Formula & Symmetry & Case & Method & Valence band maximum below the vacuum level [eV] \\
\hline
MnPt$_7$N$_{16}$ & R$\bar{3}$, No. 148 & (11$\bar{2}$0) surface plane & ML-r2SCAN & 4.85 \\